At the ML-r2SCAN level, monoclinic RbNdP4O12 (#15) shows a bulk modulus B0 of 42.3 GPa.
According to ML-r2SCAN, a (10-13) slab of trigonal Ca3Ti2N6 (calcium titanium nitride) (#164) has a specific surface energy of 0.90 J/m2.
According to ML-r²SCAN with HSE06 band edges, V on Mo's site in Y2Mo4O15 (P21/c) (remark: further charges may be stable) has an E(0/+) - E_VBM of 1.49 eV.
At the ML-r²SCAN+rVV10 level, amorphous Al47Ti29Cr20La4 oxide (remark: a learned potential made the glass) shows a Young's modulus E of 118 GPa.
According to ML-r2SCAN, Cd3In12Sb8P4Se3 (C2) has an electronic contribution to the dielectric constant from r2SCAN of 12.4.
According to ML-r²SCAN with HSE06 band edges, a substitutional iron impurity at the silicon site (FeSi) in orthorhombic BaSiN2 (#64) (remark: further charges may be stable) has an E(0/+) - E_VBM of 1.06 eV.
According to ML-r²SCAN+rVV10, As2Te3 (001) on Cu2ZnSiS4 (010) (remark: this method failed a lab check) has a work of interfacial separation of 0.32 J/m2.
At the ML-r2SCAN level, monoclinic La2YScS6 (lanthanum yttrium scandium sulfide) (#14) (remark: without LO-TO splitting) shows a maximum zone-center phonon frequency (no LO-TO splitting) of 345 1/cm.